Machine-learning estimates, not calculations

According to estimated HSE06, the 1NN complex of an extra C atom between lattice sites with substitutional O on the C site in diamond (remark: shallow levels aren't counted) has a position of the +1/0 level above the VBM of 1.33 eV. According to ML-predicted HSE06, the nearest-neighbour pair of Sr at a site normally held by Hf and interstitial Mn in polar orthorhombic HfO2 has a binding energy (attraction positive) for Sr_Hf(-2) + Mn_i(-1) → Sr_Hf–Mn_i(-3) of 0.05 eV. At the ML-predicted r2SCAN level, P_O + V_O complex in the +3 charge state in Al2O3 (R-3c) (corundum) shows an activation energy for migration of 2.38 eV. According to ML-predicted HSE06, a single Br atom replacing N as a nearest neighbour of one P atom in place of a host N atom in wurtzite GaN (P63mc) has a binding energy of the neutral pair of 0.13 eV.